Surrogate-model predictions

Formula; Space group; Case; Theory; Remark; Result
zinc blende GaAs; -; silicon-calcium pair (Si_As–Ca_Ga); ML-predicted HSE06; -; Eb for Fermi level at the valence band maximum (energy released on pairing) 0.14 eV
hexagonal GeO2; -; nitrogen-iron pair (N_O–Fe_Ge); ML-estimated HSE06; shallow levels aren't counted; (+2/+1) double donor level below the conduction band 4.36 eV
diamond-cubic Ge; Fd-3m; As on Ge's site next to Nb on Ge's site; ML-estimated HSE06; -; Eb for neutral pair from neutral constituents (energy released on pairing) 0.86 eV
4H-SiC; P63mc; chromium-silicon pair (Cr_i–Si_C); surrogate HSE06; shallow levels aren't counted; (+2/+1) double donor level above the valence band 1.41 eV
monoclinic HfO2; P21/c; tungsten-carbon pair (W_Hf–C_O); ML-estimated HSE06; -; Eb for (C_O-W_Hf)′′ formed from C_O′′ + W_Hf× (energy released on pairing) 0.7 eV
beta-Ga2O3; C2/m; lithium-chlorine pair (Li_Ga–Cl_O); estimated HSE06; -; Eb for (Cl_O-Li_Ga)× formed from Cl_O• + Li_Ga′ (energy released on pairing) 1.39 eV
zircon-type HfSiO4; -; potassium-arsenic pair (K_i–As_Hf); ML-HSE06; -; Eb for (As_Hf-K_i)′′ formed from As_Hf′′′ + K_i• (energy released on pairing) 2.48 eV
monoclinic ZrO2; P21/c; oxygen divacancy (Va_O–Va_O); estimated HSE06; -; Eb for (Va_O-Va_O)′ formed from Va_O′ + Va_O× (energy released on pairing) 0.3 eV
rock salt MgO; -; iodine–vacancy pair moving on the oxygen sublattice, charge state +1; ML-predicted r²SCAN; -; migration barrier 4.72 eV
YF3; Pnma; Te migration by the vacancy mechanism, orthorhombic, on F's site, paired with a vacancy of F, charge 0; ML-predicted r²SCAN; -; migration barrier 1.67 eV
wurtzite GaN; -; chromium-sulfur pair (Cr_i–S_N); surrogate HSE06; -; Eb for (S_N-Cr_i)•••• formed from S_N• + Cr_i••• (energy released on pairing) -1.78 eV
diamond-cubic Si; -; interstitial bismuth (Bi_i) diffusion, charge state +3; ML-estimated HSE06; -; migration barrier 1.49 eV
cubic GaP; -; fluorine-arsenic pair (F_i–As_P); ML-HSE06; -; Eb for (As_P-F_i)• formed from As_P× + F_i• (energy released on pairing) 0.13 eV
α-quartz SiO2; P3221; As on O's site next to C on O's site; surrogate HSE06; shallow levels aren't counted; (-1/-3) transition level above the valence band 6.74 eV
InGaZnO4; P2/m; titanium-tin pair (Ti_Zn–Sn_Ga), ordered alloy phase; ML-HSE06; -; Eb for neutral pair from neutral constituents (energy released on pairing) -0.6 eV
cubic CdTe; -; vacancy-beryllium pair (Va_Cd–Be_Cd); ML-predicted HSE06; shallow levels aren't counted; (0/-2) transition level above the valence band 0.61 eV
C-type Y2O3; -; carbon-carbon pair (C_Y–C_O); ML-HSE06; shallow levels aren't counted; (-1/-3) transition level below the conduction band 0.97 eV
bixbyite In2O3; Ia-3; Ga on In's site next to interstitial Cl; ML-estimated HSE06; -; Eb for (Ga_In-Cl_i)•• formed from Ga_In• + Cl_i• (energy released on pairing) 0.27 eV
rutile TiO2; -; zinc-tantalum pair (Zn_Ti–Ta_Ti); ML-estimated HSE06; -; Eb for (Ta_Ti-Zn_Ti)′ formed from Ta_Ti• + Zn_Ti′′ (energy released on pairing) 0.18 eV
β-Si3N4; P63/m; tin-sodium pair (Sn_Si–Na_Si); surrogate HSE06; shallow levels aren't counted; (0/-1) acceptor level above the valence band 0.94 eV
θ-Al2O3; -; beryllium-carbon pair (Be_i–C_O); ML-estimated HSE06; shallow levels aren't counted; (+1/0) donor level above the valence band 3.23 eV
molybdenite (MoS2); P63/mmc; tantalum-hafnium pair (Ta_Mo–Hf_Mo); surrogate HSE06; -; Eb for Fermi level at the conduction band minimum (energy released on pairing) -0.95 eV
zinc blende ZnSe; F-43m; tungsten-cadmium pair (W_Zn–Cd_Zn); ML-estimated HSE06; -; Eb for Fermi level at the valence band maximum (energy released on pairing) 0.1 eV
CuAu-type InGaAs2; -; antimony-oxygen pair (Sb_In–O_As), ordered alloy phase; ML-predicted HSE06; -; Eb for (O_As-Sb_In)••• formed from O_As• + Sb_In•• (energy released on pairing) -0.74 eV